Machine-learning estimates.

We ran ML-r2SCAN and r2SCAN+rVV10 on RbInTe2 (R-3m) and found that its static permittivity is 14.6.
We ran ML-DFT (r2SCAN) on In(SeO3)F (P-1) and found that its static permittivity is 8.2.
We ran ML-DFT (r2SCAN) on Cs2RbYH5F (I4mm) and found that its static permittivity is 8.3.
When Fr4ThZrO6 (Ibam) is calculated with ML-r2SCAN+rVV10, the static permittivity is 16.0.
When CeMg2TlFe4I19 (P21212) is calculated with ML-r2SCAN+U+rVV10 and PBEsol+U, the static permittivity is 10.0.
When Sr3Mo2O9 (C2/c) is calculated with ML-hybrid DFT (HSE06), the static permittivity is 49.1.
We ran ML-r2SCAN and r2SCAN+rVV10 on In2CS (I-42d) and found that its static permittivity is 14.0.
We ran ML-hybrid DFT (HSE06) on Rb2SiO3 (Cmc21) and found that its static permittivity is 7.0.
When NaBiFePO6 (R3) is calculated with ML-r2SCAN+U, with HSE06's ε∞, the static permittivity is 22.9.
When Ba3LaRhS6 (R-3c) is calculated with ML-r2SCAN and r2SCAN+rVV10, the static permittivity is 14.3.
We ran ML-r2SCAN+U, with HSE06's ε∞ on Li2RbCuO4 (C2/m) and found that its static permittivity is 7.5.
We ran ML-HSEsol on Ba5Pu4S13 (I41md) and found that its static permittivity is 20.3.
When LiMn4Cd2PS9 (P3m1) is calculated with ML-r2SCAN and r2SCAN+rVV10, the static permittivity is 12.9.
When K2Mg4Si3Ge3O17 (P63/m) is calculated with ML-r2SCANh, the static permittivity is 7.4.
We ran ML-r2SCAN and HSE06 on CsBi4O9 (Pnnm) and found that its static permittivity is 19.0.
We ran ML-r2SCAN+U and HSE06 on RbFe(SeO4)2 (P-3) and found that its static permittivity is 8.0.
We ran ML-r2SCAN and r2SCAN+rVV10 on Rb4Ag2Se6S3 (Cmc21) and found that its static permittivity is 7.9.
When CaSnTeO6 (Imm2) is calculated with ML-r2SCAN+U, with HSE06's ε∞, the static permittivity is 10.1.
When HgSe (P3121) is calculated with ML-HSEsol, the static permittivity is 23.4.
When Sm3TeO6(CoO3) (C2) is calculated with ML-DFT (r2SCAN), the static permittivity is 15.2.
When Gd3Dy3V2Se7O7 (P-1) is calculated with ML-DFT (r2SCAN), the static permittivity is 19.3.
When Sr6VPt2O12 (C2/m) is calculated with ML-r2SCAN and HSE06, the static permittivity is 18.5.
When H22C29BrN19 (P-1) is calculated with ML-r2SCAN and r2SCAN+rVV10, the static permittivity is 3.79.
When Hf4Mo3OsO16 (C2) is calculated with ML-r2SCAN+U, with HSE06's ε∞, the static permittivity is 24.6.
When NaYGe2O6 (C2/c) is calculated with ML-DFT (r2SCAN), the static permittivity is 9.4.
When Be2AmSi2O7 (Pmn21) is calculated with ML-r2SCAN+U and HSE06, the static permittivity is 8.4.
When Mg10Mn2V3O15 (Cm) is calculated with ML-r2SCAN+U and HSE06, the static permittivity is 11.3.
When BeSnO3 (Pnma) is calculated with ML-DFT (r2SCAN), the static permittivity is 11.5.
We ran ML-r2SCAN+rVV10 on In4GeS4 (Pa-3) and found that its static permittivity is 11.6.
We ran ML-PBEsol+U on MnZrO4 (I-42m) and found that its static permittivity is 41.4.
When TaZn4Bi2SbO12 (P-1) is calculated with ML-DFT (r2SCAN), the static permittivity is 30.6.
We ran ML-r2SCAN and r2SCAN+rVV10 on SrPb2O2Br2 (P-1) and found that its static permittivity is 11.9.